# Estimates from a network trained on simulations for materials that may not exist (not calculations)

ML-r²SCAN run on monoclinic Cr₃CuO₆ in Cm finished: maximum spin moment within an atomic sphere = 2.24 Bohr magnetons
ML-r2SCAN+U run on SnSc2O2(V2O7)2 in P21/c finished: maximum spin moment within an atomic sphere = 0.76 Bohr magnetons
ML-r²SCAN run on BiMoGd3 in I4mm finished: maximum spin moment within an atomic sphere = 7.14 Bohr magnetons
ML-r²SCAN run on trigonal CoIr₅Ga₄ in P3̄m1 finished: maximum spin moment within an atomic sphere = 2.15 Bohr magnetons
ML-r²SCAN run on Pa2Mn3Si5 in P4/mnc finished: maximum spin moment within an atomic sphere = 2.26 Bohr magnetons
ML-r²SCAN run on orthorhombic Cu₂MnGeO₄ in Pccm finished: maximum spin moment within an atomic sphere = 4.17 Bohr magnetons
ML-r²SCAN run on tetragonal NpZr₄Al₈ in I4/mmm finished: maximum spin moment within an atomic sphere = 3.46 Bohr magnetons
ML-r²SCAN run on trigonal Ba₂Cr₃GaAg₄O₁₅ in P3 finished: maximum spin moment within an atomic sphere = 0.57 Bohr magnetons